Estimates for ideal, clean interfaces

Im-3m V(100) on I-4 ZnGa2S4(100) by ML-predicted r2SCAN+rVV10 (remark: this method failed a lab check: work of separation) → interfacial work of separation 2.31 J m⁻²